crystal  symmetry  system  method  remark  result
Na2Tl6Ge8S9  F23  -  ML-r2SCAN+rVV10  -  ΔH_f -0.44 eV per atom
Mn₂SnO₄  P4₁, No. 76  (102) surface  ML-r2SCAN+U  -  surface energy γ 1.19 J/m2
Sr₃GeO  Pm-3m, No. 221  (211) surface  ML-r2SCAN+rVV10  -  surface energy γ 0.92 J/m2
Li5In11Sb6SiTe9S3  P1  -  ML-r2SCAN+rVV10  -  modulus of elasticity in shear 15.3 GPa
TaRe/a-Al₂O₃  -  -  ML-r²SCAN  a learned potential made the glass  unrelaxed work of separation 2.92 J/m2
TaNb₃Mn₄  P2₁/m, No. 11  -  ML-r²SCAN  -  ΔH_f 0.03 eV per atom
SbSeCl₉  I4/m, No. 87  -  ML-r2SCAN+rVV10  -  effective hole mass 5.1 m0
amorphous Hf64Si18La18 oxynitride with 20% N  -  -  ML-r2SCAN+rVV10  a learned potential made the glass  formation energy E_f -3.18 eV per atom